Estimated by a model fitted to DFT

## Cu3Au (110) on a Bi2TeO6 (010) substrate
surrogate r²SCAN+rVV10 results
remark: this method failed a lab check: work of separation
ideal work of separation: 1.6 J/m^2

## Nb2O5 (100) on a NaBiO3 (0001) substrate
surrogate r²SCAN+rVV10 results
ideal work of separation: 0.4 J/m^2

## SmSI (0001) on a PrBr3 (10-10) substrate
surrogate r²SCAN+rVV10 results
ideal work of separation: 0.2 J/m^2

## Pm-3m RuAl(111) on P-3m1 SnSe2(0001)
surrogate r²SCAN+rVV10 results
remark: this method failed a lab check: work of separation
ideal work of separation: 2.8 J/m^2

## TaN (10-10) (P-6m2) on a Bi12SiO20 (110) substrate
surrogate r²SCAN+rVV10 results
remark: this method failed a lab check: work of separation
ideal work of separation: 1.1 J/m^2

## Fm-3m Pb(100) on P-421m AgYTe2(001)
surrogate r²SCAN+rVV10 results
remark: this method failed a lab check: work of separation
ideal work of separation: 0.5 J/m^2

## Ca (001) in contact with rutile-structured GeO2 (101)
surrogate r²SCAN+rVV10 results
remark: this method failed a lab check: a work of adhesion's change between two substrates
ideal work of separation: 3.6 J/m^2

## V(110) on NbB(010) (CrB structure)
surrogate r²SCAN+rVV10 results
remark: this method has passed no lab check, and failed one on pairs that react
ideal work of separation: 4.7 J/m^2

## Cmcm TiSi2(010) on P-3m1 Ac2O3(0001)
surrogate r²SCAN+rVV10 results
remark: this method failed a lab check: work of separation
ideal work of separation: 1.7 J/m^2

## Pnnm In4Te3(010) on F-43m BN(110)
surrogate r²SCAN+rVV10 results
ideal work of separation: 0.3 J/m^2

## ScB2 (11-20) on a Sr2B2O5 (101) substrate
surrogate r²SCAN+rVV10 results
remark: this method failed a lab check: work of separation
ideal work of separation: 1.4 J/m^2

## V (100) on a ZnGa2Te4 (100) substrate
surrogate r²SCAN+rVV10 results
remark: this method failed a lab check: work of separation
ideal work of separation: 2 J/m^2

## NiAs (10-11) on a V3S (110) substrate
surrogate r²SCAN+rVV10 results
ideal work of separation: 2.9 J/m^2

## Mo3Ga (111) on a Tm (0001) substrate
surrogate r²SCAN+rVV10 results
ideal work of separation: 3.8 J/m^2

## CuTe (001) on a LaSF (001) substrate
surrogate r²SCAN+rVV10 results
remark: this method failed a lab check: work of separation
ideal work of separation: 0.4 J/m^2

## NdGa2 (0001) on an YI3 (0001) substrate
surrogate r²SCAN+rVV10 results
remark: this method failed a lab check: work of separation
ideal work of separation: 0.9 J/m^2